Predictions of a model fitted to DFT for known or invented materials

ML-PBEsol gives tetragonal RuNi₃ (#99) an intrinsic resistivity at 300 K of 10.4 μΩ cm.
ML-r2SCAN predicts that rhombohedral Mo₃N (#167) has a rigidity modulus of 106 GPa.
ML-r²SCANh gives hexagonal CsLaO₂ (#194) a high-frequency relative permittivity of 3.72.
ML-r2SCAN predicts that a dilute Sb impurity in cubic Sn (#227) has a heat of solution with respect to the pure elemental solute of 0.15 eV.
ML-RPBE predicts that a (201)-oriented orthorhombic Mo₂Al₅Sb surface (#55) has a RPBE adsorption energy of N of -0.82 eV.
ML-r2SCAN predicts that tetragonal Mg₄Zn₉Ga₈Ni₂Ag (#115) has an ω_p of 5.68 eV.
ML-r²SCAN+rVV10 predicts that monoclinic C₆H₁₀F₆N₂Si (#13) has an electron band mass of 5.3 m₀.
ML-r²SCAN+rVV10 gives monoclinic AgBrF₆ (#4) an effective mass of holes of 2.77 m₀.